eulytine-type bismuth germanate, C(Bi) defect by ML-DFT-HSE06 (remark: further charges may be stable) => (0/−) acceptor level above the valence band 2.43 eV
trigonal HfSe2(0001) deposited on tetragonal Cu2CdGeSe4(001) by ML-r2SCAN+rVV10 with HSE06 band edges => hole barrier from HfSe2 into Cu2CdGeSe4 -0.45 eV
monoclinic BaSr2As2S6 (space group No. 9) by ML-DFT-HSE06 => predicted energy gap 3.08 eV
hexagonal AlNb2B6 (space group No. 191) by ML-DFT-r2SCAN => predicted energy gap 0.00 eV
Ti(10-11)/single-layer InSe junction by ML-r2SCAN+rVV10 => unrelaxed interfacial cleavage energy 5.21 J m-2
tetragonal La6Y6TiO20 (space group No. 121), La–Ti exchange defect, charge: 0 by ML-DFT-r2SCAN => defect formation energy E_form of a closely spaced antisite pair 2.28 eV
rhombohedral Li12IrRu6 (space group No. 148) by ML-r2SCAN+rVV10 => predicted energy gap 0.00 eV
Sr4Pt2Au (space group R-3m), (0001) surface by ML-DFT-r2SCAN => ΔE_NH3* (r2SCAN) -0.66 eV
BaCaWO5 (space group P42/m) by ML-DFT-HSE06 => predicted energy gap 4.48 eV
monoclinic CuHfSnO5 (space group No. 14), v(O)[0] defect, under oxygen-rich conditions by ML-DFT-r2SCAN => E_f 3.51 eV
BiAlO4 (space group I41md) by ML-DFT-HSE06 => ε_inf 4.77
Hg dissolved in Co (hcp) at 600 K by ML-DFT-r2SCAN => intergranular segregation free energy -0.63 eV